Sc3Mn3Zn2 (I4/m), Zn_Mn–Mn_Zn double antisite, charge: 0 by ML-DFT-r2SCAN → ΔE for site exchange of a nearby atom pair 0.01 eV
junction between In0.5625Ga0.4375As and AlSb on a (001) InAs0.9375Sb0.0625 substrate by ML-HSE06 with spin–orbit coupling (remark: this method failed a lab check) → conduction-band edge of AlSb above that of In0.5625Ga0.4375As 1.34 eV